CoSnTa2O8 in Cmcm | ML-DFT-HSE06 | estimated direct band gap 3.52 eV
Sc4Ga2Ag2Au2O11 in R-3m | ML-DFT-r2SCAN | C11 239 GPa
Sc2PSe in I4mm | ML-DFT-r2SCAN | minimum unscreened plasma frequency 2.96 eV
Mg2GaSn2 in R3m | ML-DFT-r2SCAN | mean ε2 over 800–2500 nm (interband only, no Drude term) 35.6
LaRhZn2 in Cmcm | ML-DFT-r2SCAN | reflectivity for light of wavelength 650 nm 53.8 %
Pnma antimony trisulfide (100) on top of Pn-3m cuprous oxide (110) | ML-r²SCAN+rVV10 with HSE06 band edges | electron barrier from Cu2O into Sb2S3 -0.90 eV
ReSnSbRhF12 in Fm-3m | ML-r²SCAN + spin-orbit coupling | conduction-band spin-splitting constant α 0.0000 eV Å
Cd5Ta6O24Mg in P3m1 | ML-DFT-HSE06 | estimated direct band gap 3.22 eV